Estimates for ideal, clean interfaces

[ML-estimated r2SCAN+rVV10] P-6m2 MoC(11-20) on Fd-3m LiZn(111): separation work = 2.4 J m-2
[ML-estimated r2SCAN+rVV10] CuAu(101) on MgF2(101) (rutile structure) (remark: this method failed a lab check: a work of adhesion's change between two substrates): ideal work of separation (W_sep) = 0.5 J m-2
[ML-estimated r2SCAN+rVV10] Mg(0001) deposited on rock salt-structured ZrN(001) (remark: this method has passed no lab check, and failed one on pairs that react): ideal work of separation (W_sep) = 1.3 J m-2
[ML-estimated r2SCAN+rVV10] Pa-3 MgTe2(110) on F-43m InP(110): separation work = 0.6 J m-2
[ML-estimated r2SCAN+rVV10] trigonal MgO₂H₂(0001)/cubic GaSb(111)A: separation work = 0.3 J m-2
[ML-estimated r2SCAN+rVV10] hexagonal MoC(112̄0)/cubic RuAl(110): separation work = 4.2 J m-2
[ML-estimated r2SCAN+rVV10] monoclinic La₂SiO₅(100)/orthorhombic MgSiN₂(010): separation work = 1.5 J m-2
[ML-estimated r2SCAN+rVV10] face-centered cubic Pd(111)/orthorhombic Y₄C₅(010): separation work = 3.8 J m-2
[ML-estimated r2SCAN+rVV10] face-centered cubic Pt(100)/fcc Cu(110): separation work = 3.9 J m-2
[ML-estimated r2SCAN+rVV10] B2 HoHg(110)/cubic YB₆(110): separation work = 2.6 J m-2
[ML-estimated r2SCAN+rVV10] cubic Ta₃Al₂C(100)/cubic Fe(100): separation work = 3.9 J m-2
[ML-estimated r2SCAN+rVV10] rhombohedral LiPb(112̄0)/tetragonal Nb₅Si₃(110): separation work = 2.2 J m-2